SrCa₆V₄O₁₇ [R3̄m, #166] | ML-r²SCAN (remark: without LO-TO splitting) | highest Γ-point phonon frequency 934 1/cm
C₇H₄AuSO₅ [P2₁/c, #14] | ML-r2SCAN+rVV10 | electron effective mass m* 5.8 m_e
ZnIn₂SnP₄ [I4̄2m, #121], antisite tin on the indium sublattice | ML-HSE06 (remark: further charges may be stable) | trap level E_t − E_v (+/0) 1.47 eV
Mg₁₃Ge₂IrO₁₆ [P222, #16] | ML-r²SCAN | plasma energy ħω_p 1.42 eV
Al₂MoO₅ [P2₁, #4] | ML-r²SCAN | shear elastic modulus 129 GPa
LaVO₄ [I4₁/amd, #141], interstitial hydrogen atom | ML-r2SCAN with HSE06 band edges (remark: further charges may be stable) | trap level E_t − E_v (+/0) 3.45 eV
Mg₁₂InSb₁₄Rh [Pmm2, #25] | ML-r²SCAN | shear elastic modulus 17.4 GPa
Zn2P2S6 [P-1] | ML-r2SCAN+rVV10 | K_0 26.0 GPa
Sr3Sc2NbS9 [Ccce] | ML-r²SCAN | plasma energy ħω_p 1.56 eV
β-Ga₂O₃/β-Ga₀.₇₅Al₁.₂₅O₃ heterojunction (substrate: β-Al₀.₅In₀.₂₅Ga₁.₂₅O₃(010)) | an ML model of a dielectric-dependent hybrid + spin-orbit coupling (remark: this method failed a lab check) | valence band offset (β-Ga₂O₃ relative to β-Al₁.₂₅Ga₀.₇₅O₃) 0.07 eV
MgZrGaAl [Pmmm, #47] | ML-r²SCAN | shear elastic modulus 72 GPa
CuW₄Te₈ [P6₃mc, #186] | ML-HSE06 | predicted electronic band gap 0.11 eV
P-421c Pd4S(001) on R-3c AlF3(10-14) | ML-r2SCAN+rVV10 (remark: this method failed a lab check) | work per unit area to separate the interface into two free surfaces 0.63 J m⁻²
CaCuPdGe₂ [I4̄m2, #119] | ML-r²SCAN | ΔH_f -0.56 eV/atom
SrAg2SiS4 [I222], (010) surface | an ML model of the study of adsorption in HSE06 (starting from r2SCAN+rVV10's structures) | energy of oxygen adsorption with the Heyd–Scuseria–Ernzerhof (HSE06) functional 1.41 eV
Zn₂SeS [R3̄m, #166], (101̄1) facet | ML-r²SCAN | surface energy σ 0.31 J m⁻²
KTa0.25Nb0.75O3/K0.5Ag0.5NbO3 on CaHf0.25Ti0.75O3(001) | an ML model of a dielectric-dependent hybrid + spin-orbit coupling (remark: this method failed a lab check) | valence band offset (KTa₀.₂₅Nb₀.₇₅O₃ relative to K₀.₅Ag₀.₅NbO₃) -0.68 eV
a-Si₀.₅₆Y₀.₂₇Al₀.₁₇O₁.₇₈ | ML-r2SCAN+rVV10 (remark: a learned potential made the glass) | per-atom formation energy -3.25 eV/atom
SrTi₀.₇₅Sn₀.₂₅O₃/SrTiO₃ heterojunction (substrate: LSAT(001)) | an ML model of a dielectric-dependent hybrid + spin-orbit coupling (remark: this method failed a lab check) | valence band offset (SrSn₀.₂₅Ti₀.₇₅O₃ relative to SrTiO₃) -0.29 eV
Bi₂Te₂Se [R3̄m, #166], 300 K | ML-r2SCAN+rVV10 | lattice contribution to thermal conductivity in the isotopically pure limit 2.00 W/(m·K)
ZrPt₃/GaN(0001) stack | ML-r²SCAN | γ_int 1.36 J m⁻²
AlNb/a-HfO₂ | ML-r²SCAN (remark: a learned potential made the glass) | unrelaxed work of separation 2.15 J m⁻²
a-Pb₀.₆₅Al₀.₃₅O₁.₁₇₅ | ML-r2SCAN+rVV10 (remark: a learned potential made the glass) | Young's modulus E 42.6 GPa
TiTaSn [Pnma, #62] | ML-HSE06 | predicted electronic band gap 0.00 eV
C₁₉H₁₃ClO [Pc, #7] | ML-r2SCAN+rVV10 | electron effective mass m* 5.8 m_e
Ag₃Ge₂ [P3̄m1, #164], (0001) facet | ML-r²SCAN | surface energy σ 0.59 J m⁻²
BaYPt [P4/nmm, #129] | ML-r²SCAN | predicted electronic band gap 0.00 eV
NbS₄ [C2/c, #15], interstitial hydrogen atom | ML-r2SCAN+rVV10 with HSE06 band edges (remark: further charges may be stable) | trap level E_t − E_v (0/-) 0.48 eV
Ti(0001) contact to 1L MoSSe (Se side down) | ML-r2SCAN+rVV10 with HSE06 band edges (remark: this method failed a lab check) | n-type Schottky barrier height 0.88 eV
Zr dissolved in Co (hcp) at 600 K | ML-r²SCAN | grain-boundary segregation free energy ΔG_seg -0.90 eV
Fe4SiS2P [P-6m2] | ML-r²SCAN | plasma energy ħω_p 1.91 eV
ScTiB₄ [Pmmm, #47] | ML-r²SCAN | intrinsic resistivity at 300 K 9.4 uOhm cm